Machine-learning estimates, not calculations

With estimated r²SCAN+rVV10, we obtain for Ca3AsN (110) deposited on Si (111) a work of separation W_sep of 1.7 J m⁻². Calculations on TiB2 (0001) deposited on SnTe (100) with estimated r²SCAN+rVV10 (remark: this method failed a lab check: work of separation) yield a work of separation W_sep of 3.1 J m⁻². With estimated r²SCAN+rVV10, we obtain for a film of Ca (001) on LaInO3 (100) (remark: this method failed a lab check: a work of adhesion's change between two substrates) a work of separation W_sep of 2.1 J m⁻². With estimated r²SCAN+rVV10, we obtain for YPtSb (110) deposited on NaI (100) a work of separation W_sep of 0.5 J m⁻². With estimated r²SCAN+rVV10, we obtain for hexagonal C (0001) deposited on Sc2O2S (0001) (remark: this method failed a lab check: work of separation) a work of separation W_sep of 0.3 J m⁻². With estimated r²SCAN+rVV10, we obtain for Zr2Se (100) deposited on Co2FeGa (111) a work of separation W_sep of 3 J m⁻². With estimated r²SCAN+rVV10, we obtain for Immm V3B4(110) on Pm-3m VTc(100) a work of separation W_sep of 5.5 J m⁻². With estimated r²SCAN+rVV10, we obtain for CoB (110) deposited on PdCoO2 (01-12) a work of separation W_sep of 2.7 J m⁻². Calculations on PtCoO2 (0001) deposited on Nb3Ge (111) with estimated r²SCAN+rVV10 yield a work of separation W_sep of 6 J m⁻². Calculations on Pd4S (100) deposited on V3Ge (111) with estimated r²SCAN+rVV10 yield a work of separation W_sep of 4.5 J m⁻². Calculations on AlInN2 (100) [wurtzite (11-20)] deposited on FeAs2 (010) with estimated r²SCAN+rVV10 yield a work of separation W_sep of 1.6 J m⁻². With estimated r²SCAN+rVV10, we obtain for CaCN2 (01-12) deposited on GeSb2Te4 (0001) a work of separation W_sep of 0.3 J m⁻².